Machine-learning estimates, not calculations

1. Y(0001) on CeO$_2$(111): ML-r2SCAN+rVV10 (remark: this method failed a lab check: a work of adhesion's change between two substrates) interface separation energy 3.07 J m⁻²